# Estimates from a network trained on simulations for materials that may not exist (not first-principles results)

ML-r2SCAN gives amorphous SiO2/HfO2 with an oxide layer of 75% Bi and 25% Sr (remark: a learned potential made the glass; this method failed a lab check; the HfO2 is largely crystalline) a threshold voltage shift of -0.90 V.
ML-r2SCAN gives amorphous SiO2/HfO2 with an oxide layer of 75% Pa and 25% Ta (remark: a learned potential made the glass; this method failed a lab check; the HfO2 is largely crystalline) a threshold voltage shift of -0.21 V.
ML-r2SCAN predicts that a-SiO2/YO_x/a-HfO2 (remark: a learned potential made the glass; this method failed a lab check; the HfO2 is largely crystalline) has a threshold voltage shift of -0.39 V.
ML-r2SCAN predicts that the a-SiO2/a-HfO2 heterostructure with a ternary oxide interlayer of 50 cation% Gd and 50 cation% Nb (remark: a learned potential made the glass; this method failed a lab check; the HfO2 is largely crystalline) has a threshold voltage shift of -0.21 V.
ML-r2SCAN gives the a-SiO2/a-HfO2 heterostructure with a ternary oxide interlayer of 50 cation% Eu and 50 cation% Gd (remark: a learned potential made the glass; this method failed a lab check; the HfO2 is largely crystalline) a threshold voltage shift of -0.45 V.
ML-r2SCAN predicts that the a-SiO2/a-HfO2 heterostructure with a ternary oxide interlayer of 50 cation% Gd and 50 cation% Ho at a cation sheet density of 10.9×10¹⁴ cm⁻² (remark: a learned potential made the glass; this method failed a lab check; the HfO2 is largely crystalline) has a threshold voltage shift of -0.39 V.
ML-r2SCAN gives amorphous SiO2/HfO2 with an oxide layer of 75% Eu and 25% Sc (remark: a learned potential made the glass; this method failed a lab check; the HfO2 is largely crystalline) a threshold voltage shift of -0.35 V.
ML-r2SCAN predicts that the a-SiO2/a-HfO2 heterostructure with a ternary oxide interlayer of 50 cation% Al and 50 cation% Zr at a cation sheet density of 3.6×10¹⁴ cm⁻² (remark: a learned potential made the glass; this method failed a lab check; the HfO2 is largely crystalline) has a threshold voltage shift of 0.04 V.